These calculated values have been blurred a little, so none is exact

{"formula": "bixbyite In2O3", "sg": "Ia-3", "case": "C on O's site next to interstitial H", "xc": "approximate HSE06 hybrid DFT", "remark": "C_O–H_i(+7) may not be converged; C_O(+6) may not be converged", "pair binding energy (> 0 is attractive) for Fermi level at the host's own trapped hole's level [eV]": -1.45}
{"formula": "La2O3", "sg": "P-3m1", "case": "Pt migration by the interstitial mechanism, hexagonal, charge 0", "xc": "approximate r2SCAN meta-GGA", "migration barrier in the (0 0 1) plane [eV]": 1.28}
{"formula": "HfZrO4", "sg": "Pc", "case": "strontium–lanthanum defect pair (Sr_Hf–La_Zr), ordered alloy phase", "xc": "approximate HSE06 hybrid DFT", "pair binding energy (> 0 is attractive) for neutral defects [eV]": 0.14}
{"formula": "monoclinic ZrO2", "sg": "P21/c", "case": "strontium–gallium defect pair (Sr_Zr–Ga_Zr)", "xc": "approximate HSE06 hybrid DFT", "remark": "the host may rearrange around Ga_Zr–Sr_Zr(0); the host may rearrange around Ga_Zr–Sr_Zr(-1)", "E(0/-1) - E_VBM [eV]": 0.2}
{"formula": "corundum (Al2O3)", "case": "silicon–carbon defect pair (Si_Al–C_O)", "xc": "approximate HSE06 hybrid DFT", "pair binding energy (> 0 is attractive) for C_O^{-2} + Si_Al^{-1} → (C_O–Si_Al)^{-3} [eV]": 0.95}
{"formula": "4H-SiC", "case": "silicon–carbon defect pair (Si_C–C_Si)", "xc": "approximate HSE06 hybrid DFT", "pair binding energy (> 0 is attractive) for C_Si^{0} + Si_C^{+1} → (C_Si–Si_C)^{+1} [eV]": 2.32}
{"formula": "diamond cubic Si", "sg": "Fd-3m", "case": "silicon–gold defect pair (Si_i–Au_Si)", "xc": "approximate HSE06 hybrid DFT", "pair binding energy (> 0 is attractive) for Au_Si^{-1} + Si_i^{0} → (Au_Si–Si_i)^{-1} [eV]": 2.79}
{"formula": "wurtzite AlN", "case": "hafnium–hafnium defect pair (Hf_Al–Hf_Al)", "xc": "approximate HSE06 hybrid DFT", "pair binding energy (> 0 is attractive) for neutral defects [eV]": 0.85}
{"formula": "alpha-quartz SiO2", "sg": "P3221", "case": "vacancy–boron defect pair (V_O–B_Si)", "xc": "approximate HSE06 hybrid DFT", "pair binding energy (> 0 is attractive) for B_Si^{-1} + V_O^{+2} → (B_Si–V_O)^{+1} [eV]": 4.78}
{"formula": "HfO2", "sg": "Pca21", "case": "C on O's site next to interstitial H", "xc": "approximate HSE06 hybrid DFT", "remark": "C_O–H_i(+5) may not be converged", "E(+5/+3) - E_VBM [eV]": 2.04}
{"formula": "zinc-blende GaAs", "sg": "F-43m", "case": "B on Ga's site next to interstitial H", "xc": "approximate HSE06 hybrid DFT", "pair binding energy (> 0 is attractive) for B_Ga^{0} + H_i^{+1} → (B_Ga–H_i)^{+1} [eV]": 0.28}
{"formula": "wurtzite GaN", "sg": "P63mc", "case": "manganese–aluminum defect pair (Mn_Ga–Al_Ga)", "xc": "approximate HSE06 hybrid DFT", "pair binding energy (> 0 is attractive) for Al_Ga^{0} + Mn_Ga^{0} → (Al_Ga–Mn_Ga)^{0} [eV]": 0.27}